Approximate values from a learned model for materials that may not exist.

Calculations on the a-HfSiO₄–largely disordered Ga interface with ML-DFT-r2SCAN (remark: a learned potential made the glass; this method failed a lab check) yield an effective work function of the metal on the dielectric of 4.27 eV.

Calculations on In3Ru on amorphous ZrO2 with 2 O/nm² between them with ML-DFT-r2SCAN (remark: a learned potential made the glass; this method failed a lab check) yield an effective work function of the metal on the dielectric of 4.29 eV.

With ML-DFT-r2SCAN, we obtain for the a-ZrO₂–crystalline PdW interface (remark: a learned potential made the glass; this method failed a lab check) an effective work function of the metal on the dielectric of 4.18 eV.

Calculations on the a-HfO₂–crystalline W₃TiN₄ interface with ML-DFT-r2SCAN (remark: a learned potential made the glass; this method failed a lab check) yield an effective work function of the metal on the dielectric of 4.21 eV.

Calculations on Fe3Si on amorphous Al2O3 with ML-DFT-r2SCAN (remark: a learned potential made the glass; this method failed a lab check) yield an effective work function of the metal on the dielectric of 4.31 eV.

With ML-DFT-r2SCAN, we obtain for the a-Al₂O₃–Rh₃Al interface, with 2 O/nm² at the interface (remark: a learned potential made the glass; this method failed a lab check) an effective work function of the metal on the dielectric of 4.97 eV.

Calculations on the a-ZrO₂–Sr₃Pd interface with ML-DFT-r2SCAN (remark: a learned potential made the glass; this method failed a lab check) yield an effective work function of the metal on the dielectric of 3.53 eV.

Calculations on the a-HfO₂–largely disordered TiZn interface with ML-DFT-r2SCAN (remark: a learned potential made the glass; this method failed a lab check) yield an effective work function of the metal on the dielectric of 3.71 eV.

With ML-DFT-r2SCAN, we obtain for the a-HfO₂–crystalline Nb₃Au interface (remark: a learned potential made the glass; this method failed a lab check) an effective work function of the metal on the dielectric of 3.85 eV.

With ML-DFT-r2SCAN, we obtain for the a-ZrO₂–IrY interface, with 2 O/nm² at the interface (remark: a learned potential made the glass; this method failed a lab check) an effective work function of the metal on the dielectric of 3.59 eV.

With ML-DFT-r2SCAN, we obtain for the a-Al₂O₃–BaCu interface (remark: a learned potential made the glass; this method failed a lab check) an effective work function of the metal on the dielectric of 3.29 eV.

With ML-DFT-r2SCAN, we obtain for the a-Al₂O₃–crystalline Nb₃TiN₄ interface, with 2 O/nm² at the interface (remark: a learned potential made the glass; this method failed a lab check) an effective work function of the metal on the dielectric of 4.57 eV.

With ML-DFT-r2SCAN, we obtain for the a-Al₂O₃–crystalline V₃Nb interface (remark: a learned potential made the glass; this method failed a lab check) an effective work function of the metal on the dielectric of 3.89 eV.

With ML-DFT-r2SCAN, we obtain for Sb3Zr on amorphous Al2O3 with 7 O/nm² between them (remark: a learned potential made the glass; this method failed a lab check) an effective work function of the metal on the dielectric of 4.98 eV.

Calculations on crystalline Mo3Be on amorphous ZrO2 with ML-DFT-r2SCAN (remark: a learned potential made the glass; this method failed a lab check) yield an effective work function of the metal on the dielectric of 3.93 eV.

Calculations on largely disordered RhBe on amorphous ZrO2 with 2 O/nm² between them with ML-DFT-r2SCAN (remark: a learned potential made the glass; this method failed a lab check) yield an effective work function of the metal on the dielectric of 4.25 eV.

With ML-DFT-r2SCAN, we obtain for the a-HfO₂–crystalline RuW interface, with 4.5 O/nm² at the interface (remark: a learned potential made the glass; this method failed a lab check) an effective work function of the metal on the dielectric of 4.64 eV.

Calculations on the a-HfO₂–IrY interface with ML-DFT-r2SCAN (remark: a learned potential made the glass; this method failed a lab check) yield an effective work function of the metal on the dielectric of 3.45 eV.

Calculations on crystalline W3Al on amorphous ZrO2 with ML-DFT-r2SCAN (remark: a learned potential made the glass; this method failed a lab check) yield an effective work function of the metal on the dielectric of 3.93 eV.

With ML-DFT-r2SCAN, we obtain for crystalline Au3PbN4 on amorphous ZrO2 with 2 O/nm² between them (remark: a learned potential made the glass; this method failed a lab check) an effective work function of the metal on the dielectric of 4.57 eV.

Calculations on the a-Al₂O₃–Ir₃Pb interface, with 2 O/nm² at the interface with ML-DFT-r2SCAN (remark: a learned potential made the glass; this method failed a lab check) yield an effective work function of the metal on the dielectric of 4.85 eV.

Calculations on the a-SiO₂–FeSr interface with ML-DFT-r2SCAN (remark: a learned potential made the glass; this method failed a lab check) yield an effective work function of the metal on the dielectric of 2.91 eV.

With ML-DFT-r2SCAN, we obtain for the a-Al₂O₃–Al₃Nb interface (remark: a learned potential made the glass; this method failed a lab check) an effective work function of the metal on the dielectric of 3.73 eV.

Calculations on the a-HfO₂–TcSc interface with ML-DFT-r2SCAN (remark: a learned potential made the glass; this method failed a lab check) yield an effective work function of the metal on the dielectric of 3.42 eV.

With ML-DFT-r2SCAN, we obtain for the a-Al₂O₃–W₃V interface (remark: a learned potential made the glass; this method failed a lab check) an effective work function of the metal on the dielectric of 3.99 eV.

Calculations on largely disordered LaNb on amorphous ZrO2 with 2 O/nm² between them with ML-DFT-r2SCAN (remark: a learned potential made the glass; this method failed a lab check) yield an effective work function of the metal on the dielectric of 3.45 eV.

With ML-DFT-r2SCAN, we obtain for the a-HfO₂–W₃Pb interface (remark: a learned potential made the glass; this method failed a lab check) an effective work function of the metal on the dielectric of 4.24 eV.

With ML-DFT-r2SCAN, we obtain for the a-HfO₂–Al₃Ca interface, with 7 O/nm² at the interface (remark: a learned potential made the glass; this method failed a lab check) an effective work function of the metal on the dielectric of 3.33 eV.

Calculations on the a-Al₂O₃–crystalline NbYC₂ interface with ML-DFT-r2SCAN (remark: a learned potential made the glass; this method failed a lab check) yield an effective work function of the metal on the dielectric of 3.70 eV.

Calculations on the a-ZrO₂–crystalline Mo₃Ru interface, with 4.5 O/nm² at the interface with ML-DFT-r2SCAN (remark: a learned potential made the glass; this method failed a lab check) yield an effective work function of the metal on the dielectric of 4.38 eV.

Calculations on the a-SiO₂–Ti₃Si interface with ML-DFT-r2SCAN (remark: a learned potential made the glass; this method failed a lab check) yield an effective work function of the metal on the dielectric of 3.87 eV.

Calculations on the a-Al₂O₃–Mo₃Lu interface with ML-DFT-r2SCAN (remark: a learned potential made the glass; this method failed a lab check) yield an effective work function of the metal on the dielectric of 3.57 eV.